ML-r²SCAN+rVV10 predicts that F-43m NiMnSb(100) on Pm-3m TbHg(110), fit 3 has a work function difference (NiMnSb minus TbHg) of 0.3 eV.

ML-r²SCAN+rVV10 gives a Pt(100)/ScAl₃(100) stack a work function difference (Pt minus ScAl₃) of 1.6 eV.

ML-r²SCAN+rVV10 predicts that a ScPt₃(110)/NiSi(011) stack has a work function difference (ScPt₃ minus NiSi) of 0.1 eV.

ML-r²SCAN+rVV10 gives a Ta₂Ni(211)/SrAg₅(0001) stack a work function difference (Ta₂Ni minus SrAg₅) of 0.4 eV.

ML-r²SCAN+rVV10 gives a Cr(110)/Rh(100) stack, coincidence cell 2 a work function difference (Cr minus Rh) of -0.4 eV.

ML-r²SCAN+rVV10 predicts that a CuSe₂(010)/Cr₃C(010) stack has a work function difference (CuSe₂ minus Cr₃C) of 0.6 eV.

ML-r²SCAN+rVV10 gives a LaMg(100)/Sr(0001) stack a work function difference (LaMg minus Sr) of 0.0 eV.

ML-r²SCAN+rVV10 gives a NbP(103)/AgSe₂(010) (Pnnm) stack a work function difference (NbP minus AgSe₂) of -0.2 eV.